Q: What does ML-r2SCAN+rVV10 with HSE06 band edges give for P4/nmm CuMnAs(001) deposited on C2/c ZrMo$_2$O$_8$(001) (remark: this method failed a lab check)?
A: The n-SBH is 0.41 eV.

Task: estimate the ML-r2SCAN+rVV10 with HSE06 band edges result for Imm2 Cu2SnTe3(121) on P-31m CdAs2O6(10-12) (remark: this method failed a lab check).
Answer: n-SBH 0.43 eV